In place of calculations or measurements, all entries below give a machine-learned model's estimate of what the named method would yield. Some random noise has been added.

Property: dopant segregation energy; system: Sb substituting for Si placed at the Cd-on-Si(111) interface (remark: an idealized interface); ML-estimated r2SCAN value: about -1.3 eV.
The overall cluster binding energy (all species neutral, positive when more stable than the fully separated parts) for the SGaV complex in silicon, according to ML-estimated HSE06, is 3.9 eV.
Checked the ML-estimated r2SCAN segregation energy (final minus initial energy as the dopant leaves the semiconductor interior for the best interface site) for Sn at a site normally held by Ge at an interface site in the FeGe/Ge(001) stack (remark: an idealized interface) and got 0.2 eV.
ML-estimated r2SCAN | TiAl(101) on IrO2(100) (rutile structure) with F at a dose of 9.9e14 cm^-2 where the two meet (remark: not checked against measurements) | relaxed work of separation | about 3.25 J/m²
Q: What is the ML-estimated HSE06 binding energy of the added interstitial for an interstitial S atom added to the vacancy-dopant cluster Te3V in Si (Fd-3m) (remark: all defects neutral)? A: 1.9 eV.
In the case of a substitutional Mg atom sitting between the Ni3Ge film and the Si(111) surface (remark: an idealized interface), the segregation energy (best interface site versus semiconductor bulk, negative values favour pile-up) from ML-estimated r2SCAN is -2.5 eV.
Modelling Mn at an interstitial site in the interfacial region of amorphous Al2Mg2O5/Si(001) (remark: an idealized interface; a learned potential made the glass) with ML-estimated r2SCAN, one finds that the minimum segregation energy (interface minus semiconductor interior, at the most favourable site) is 0.0 eV.
Here the work of separation after relaxation for an overlayer of Re(0001) on rock salt-type MgO(110) with S at 0.62 monolayer coverage at the buried interface (remark: not checked against measurements) is given by ML-estimated r2SCAN as about 0.65 J/m².
In this work, the relaxed work of separation (impurity left on the energetically preferred surface) for caesium chloride-type RuSi(110) covered first with Cr at an areal density of 10.5 nm^-2 and then with Sn(100) (remark: not checked against measurements) at the ML-estimated r2SCAN level is 2.8 J/m2.
Entry for the nearest-neighbour configuration of Cr at a site normally held by Mo and a single Bi atom replacing S in monolayer MoS2: ML-estimated HSE06 neutral-pair binding energy (positive when the pair is more stable than its separate neutral parts) = 1.08 eV.
The ML-estimated HSE06 result for the neutral complex binding energy of the nearest-neighbour configuration of Co at a site normally held by Mg and the V_O defect in rock-salt MgO is about 2.0 eV.
In the ML-estimated HSE06 description of an interstitial Ag atom and one Al atom in an interstitial position in adjacent positions in the bulk 2H-WS2 lattice, the binding energy (drop in energy from two distant neutral defects to one neutral pair) is 0.5 eV.
According to ML-estimated HSE06, the defect-pair binding energy for monolayer MoSe2 with substitutional C on the Se site sitting right next to Si substituting for Se (remark: all defects neutral) equals 0.94 eV.
The short answer is that the ML-estimated HSE06 binding energy (energy released when two neutral defects form a neutral pair) for the 1NN complex of Si on the O sublattice with Ti on the Zn sublattice in wurtzite ZnO is 1.30 eV.
Estimated neutral complex binding energy for a substitutional As atom next to a single vanadium interstitial in silicon (ML-estimated HSE06): about 0.71 eV.
Q: What is the ML-estimated r2SCAN segregation energy (best interface site versus semiconductor bulk, negative values favour pile-up) for a single Sb atom replacing Si placed at the YGa6-on-Si(001) interface (remark: an idealized interface)? A: about -1.09 eV.
With exchange and correlation described by ML-estimated r2SCAN, the bulk-to-interface segregation energy for Fe at an interstitial site at the buried interface of amorphous Ta0.6Si0.4O2.3-covered Si(001) (remark: an idealized interface; a learned potential made the glass) is about -0.3 eV.
